Estimates, from a fitted model

Columns: ML-estimated bandgap [eV]; ML-estimated formation enthalpy [eV per atom]; ML-estimated relative permittivity; ML-estimated mean atomic volume [Å³]; ML-estimated compression modulus [GPa]
Na2In3CuSe6: 1.66 -0.79 11.5 26.6 32.5
SnZr$_{0.72}$Ti$_{0.28}$Se$_3$: 0.84 -1.02 43.5 25.3 31.9
SmIO: 4.35 -2.99 11.8 24.8 38.2
CsHoCuS3: 1.99 -1.59 12.1 24.8 39.8
CsSi$_5$BiO$_{12}$: 4.65 -2.78 8.4 14.99 64
As0.72InSb0.28: 0.19 -0.24 15.5 29.5 56
RbAs5S8 (space group Pc): 2.15 -0.36 15.8 24.8 17.7
Ce$_4$GaBi$_{0.05}$Sb$_{0.95}$S$_9$: 1.98 -1.85 18.1 23.9 59
Bi$_3$CrO$_6$Cl$_3$: 1.99 -1.43 21.0 18.23 42.6
YKTe$_2$: 2.44 -1.61 11.2 35.0 29.7
EuGa$_{1.4}$Al$_{0.6}$Se$_4$ (space group Fddd, orthorhombic): 2.24 -1.32 10.1 26.2 39.3
K0.95YAg0.05Te2O6: 3.53 -2.04 11.2 17.15 38.3
ZrMgSe$_3$: 1.71 -1.50 22.0 23.7 55
YbPrTe3: 0.79 -1.59 19.7 32.1 50
Sn$_2$La$_2$S$_2$O$_5$ (space group I4/mmm, tetragonal): 2.66 -2.55 17.5 17.15 111
Ca5GeCl6O4 (space group C2/c): 5.23 -2.80 8.7 19.64 50
Na$_2$Mn$_{0.15}$Sr$_{0.85}$SnS$_4$: 2.48 -1.32 11.7 24.0 34.2
Er$_3$AlO$_{0.05}$S$_{5.95}$: 2.96 -2.10 13.1 21.9 80
Bi$_{0.2}$Sb$_{1.8}$Se$_{2.73}$S$_{0.27}$: 1.07 -0.25 90 26.8 32.4
Mo$_2$Nb$_2$O$_9$: 1.28 -2.48 24.9 11.74 170
K$_2$IrS$_{2.1}$Se$_{0.9}$: 1.42 -0.92 8.2 24.9 33.7
In$_{1.99}$Mo$_{0.01}$O$_3$ (space group Ia-3, cubic): 3.04 -1.91 10.7 12.92 187
Sn$_3$FeAg$_2$Te$_8$: 0.37 -0.21 23.6 29.8 33.6
BiInSe: 0.54 -0.37 18.5 30.0 29.0
CeZn$_3$P$_{2.94}$As$_{0.06}$: 0.45 -0.75 22.9 20.1 74
Bi$_7$O$_5$Cl$_{11}$: 3.19 -1.23 36.6 22.0 39.7
MgTi$_{1.8}$Zr$_{0.2}$O$_5$: 3.40 -3.29 21.6 11.40 162
K0.6Na0.4VO3: 2.99 -2.42 8.8 15.39 32.4
MoSc$_4$Li$_2$Se$_{10}$: 1.02 -1.45 18.6 22.3 53
PbS0.2Se0.8 (space group Fm-3m): 0.23 -0.49 242 28.2 52
HfTeS: 0.69 -1.37 27.6 26.2 35.5
MoTlO$_3$: 1.64 -1.68 27.6 16.14 42.1